# Output of a DFT surrogate for possibly hypothetical materials (not simulated directly)

crystal	symmetry	theory	result
TiNb3Co4B16	I4/mmm, no. 139	ML-r2SCAN+rVV10	modulus of the electron spin polarization P(EF) 1.0 %
In0.6875Ga0.3125As0.8125Sb0.1875/AlAs0.125Sb0.875 on ZnTe(001)	-	ML-HSE06 + spin-orbit coupling	predicted bandgap of In0.6875Ga0.3125As0.8125Sb0.1875 0.166 eV